Calculated results with some random noise added

{"formula": "diamond cubic Si", "sg": "Fd-3m", "case": "complex of Au on the Si site and interstitial C", "xc": "approximate HSE06", "remark": "Au_Si–C_i can rearrange into a lower defect", "binding energy at E_F = the conduction band's bottom [eV]": 1.58}
{"formula": "diamond-cubic Ge", "case": "Al on Ge's site next to interstitial F", "xc": "approximate HSE06", "binding energy of the neutral pair [eV]": 1.46}
{"formula": "HfZrO4", "sg": "Pc", "case": "complex of C replacing an O atom and Y at a Zr site, an ordered alloy", "xc": "approximate HSE06", "binding energy (positive if they attract) (C_O(+2) + Y_Zr(-1) → C_O–Y_Zr(+1)) [eV]": 0.81}
{"formula": "alpha-Al2O3", "case": "complex of Ge substituting for Al and one Hf atom in place of a host Al atom at nearest-neighbour separation", "xc": "approximate HSE06", "association energy for Ge_Al(-1) + Hf_Al(0) → Ge_Al–Hf_Al(-1) [eV]": 1.45}